Learned estimates of DFT results for materials that may not exist.

[an ML model of a dielectric-dependent hybrid+SOC] Ba0.5Ca0.5ZrO3/BaZrO3 on PbSnO3(001) (remark: this method failed a lab check): valence band offset Ev(Ba0.5Ca0.5ZrO3) − Ev(BaZrO3) = -0.1 eV
[ML-r2SCAN+rVV10 with HSE06 band edges] P4/mbm Ta3B2(110) on R-3c NaNO3(0001) (remark: this method failed a lab check): electron Schottky barrier = 1.1 eV
[ML-DFT-r2SCAN] V/GaN (000-1) stack: interfacial energy γ = -0.6 J m⁻²
[ML-DFT-HSE06] LiSr2CuAs2 (space group P-6m2, #187), copper on the arsenic site (remark: further charges may be stable): transition level ε(+/0) measured from the VBM = 0.0 eV
[ML-r2SCAN+rVV10] Na (111) [Im-3m] deposited on BaBr2 (001) [Pnma] (remark: this method failed a lab check): separation work = 0.3 J m⁻²
[ML-r2SCAN+rVV10] SnTe2 homobilayer (remark: this method failed a lab check): interfacial work of separation = 0.32 J m⁻²
[ML-r2SCAN+rVV10] I-42m Cu2ZnGeSe4(001) on Pm-3m Ti3InN(100) (remark: this method failed a lab check): separation work = 2.3 J m⁻²
[ML-r2SCAN with HSE06 band edges] 9R-BaSiO3, interstitial oxygen, in the growth that favours it most (remark: further charges may be stable): formation energy ΔEf with the Fermi level at the center of the bandgap = 1.8 eV
[ML-DFT-r2SCAN] melt-quenched amorphous Mo90B7Nb3 (remark: a learned potential made the glass): ΔE_form = 0.3 eV per atom
[ML-DFT-r2SCAN] Sr2ZnPt (space group F-43m): estimated energy band gap = 0.0 eV
[ML-DFT-r2SCAN] YZrNb14 (space group Cmmm, #65): enthalpy of formation = 0.1 eV per atom
[ML-DFT-HSE06] stannite-type Cu2MgSnSe4: estimated energy band gap = 0.9 eV
[ML-DFT-r2SCAN] Sr2Sb2O7 (space group Cmc2_1, #36): estimated energy band gap = 2.2 eV
[ML-DFT-HSE06] AgMg2AlO4 (space group R-3m, #166), neutral oxygen vacancy, O-rich: energy of formation = 5.0 eV
[ML-r2SCAN+rVV10 with HSE06 band edges] TiO2-terminated SrTiO3 (001) covered by Ni (111): electron Schottky barrier = 0.4 eV
[ML-r2SCAN+rVV10] monolayer MoSSe (Se side down) on AuAl2(111): unrelaxed work of separation W_sep = 0.6 J m⁻²